V2Te3 (P-1), (001) surface | ML-RPBE | E$_{ads}$(H) from RPBE: 0.6 eV
hexagonal Cu$_2$Ga(10$\bar{1}$0) slab (P$\bar{6}$2m, hexagonal) | ML-DFT (r2SCAN) | E$_{ads}$ of CO (r2SCAN): -0.7 eV
rhombohedral Zr$_3$NbC$_4$(0001) slab (R$\bar{3}$m, rhombohedral) | ML-RPBE | E$_{ads}$(H) from RPBE: -0.9 eV
orthorhombic Y$_2$Pb$_5$Sn$_3$(0 1 0) slab (Cmmm, orthorhombic) | an ML model of the study of adsorption in HSE06+D4 (starting from r2SCAN's structures) | ΔE_O* (HSE06+D4): 0.4 eV
hexagonal Zr$_6$PtSb$_2$(11$\bar{2}$1) slab (P$\bar{6}$2m, hexagonal) | ML-DFT (r2SCAN) | E$_{ads}$ of CO (r2SCAN): -3.3 eV
orthorhombic Y$_2$Hf$_2$Ti$_4$MoC$_{13}$(0 0 1) slab (Cmm2, orthorhombic) | ML-DFT (r2SCAN) | r²SCAN adsorption energy of F: -2.4 eV
orthorhombic Pr$_2$Ni$_2$Ir(0 1 0) slab (Cmmm, orthorhombic) | ML-DFT (r2SCAN) | r²SCAN adsorption energy of H: -0.9 eV
CoGa3Sb8 (Pm-3m), (111) surface | ML-RPBE | adsorption energy of OH calculated with the RPBE functional: 0.1 eV
AlRh5Ga (P4/mmm), (112) surface | an ML model of the study of adsorption in HSE06 (starting from r2SCAN+rVV10's structures) | sulfur adsorption energy calculated with the HSE06 hybrid functional: -2.1 eV
ZrMnCoSi2 (I-4m2), (001) surface | an ML model of the study of adsorption in HSE06 (starting from r2SCAN's structures) | OH adsorption energy (HSE06): -1.6 eV
RbSb (P63/mmc), (10-10) surface | ML-RPBE | E$_{ads}$(S) from RPBE: -0.5 eV
orthorhombic TaNb$_{15}$(0 1 0) slab (Cmmm, orthorhombic) | ML-DFT (r2SCAN) | E$_{ads}$ of H$_2$O (r2SCAN): -0.8 eV
YIn7Ge4Se4 (Ccc2), (010) surface | an ML model of the study of adsorption in HSE06+D4 (starting from r2SCAN+rVV10's structures) | adsorption energy E$_{ads}$ of CO calculated using HSE06 with the D4 dispersion correction: -0.4 eV
MnPtGe (Pnma), (100) surface | ML-RPBE | E$_{ads}$(Cl) from RPBE: -1.1 eV
Tb5Hg22 (Fdd2), (010) surface | ML-RPBE | E$_{ads}$(O) from RPBE: -0.3 eV
cubic K$_2$CdZr$_3$S$_8$(2 0 1) slab (P2$_1$3, cubic) | ML-RPBE | E$_{ads}$(H) from RPBE: 0.3 eV